{"formula": "Na6CuCl8", "sg": "I4/mmm, tetragonal", "xc": "ML-HSE06 hybrid DFT", "estimated bandgap energy [eV]": 2.5}
{"formula": "Gd4Si2O7S3", "sg": "I4_1/amd, tetragonal", "xc": "ML-HSE06 hybrid DFT", "estimated bandgap energy [eV]": 3.5}
{"formula": "RbPrO2", "sg": "R-3m, rhombohedral", "xc": "ML-HSE06 hybrid DFT", "remark": "4f levels left out", "estimated bandgap energy [eV]": 4.8}
{"formula": "CsNdSiO4", "sg": "P2_1/m, monoclinic", "xc": "ML-HSE06 hybrid DFT", "remark": "4f levels left out", "estimated bandgap energy [eV]": 6.1}
{"formula": "CsTaAsWN5", "sg": "Amm2, orthorhombic", "xc": "ML-HSE06 hybrid DFT", "estimated bandgap energy [eV]": 2.1}
{"formula": "SnSe3", "sg": "Cmcm, orthorhombic", "xc": "ML-HSE06 hybrid DFT", "estimated bandgap energy [eV]": 0.0}
{"formula": "Ac2SiIn4", "sg": "R-3m, rhombohedral", "xc": "ML-HSE06 hybrid DFT", "estimated bandgap energy [eV]": 0.0}
{"formula": "Rb4RaCu2Br5Cl6", "sg": "Pm, monoclinic", "xc": "ML-HSE06 hybrid DFT", "estimated bandgap energy [eV]": 1.0}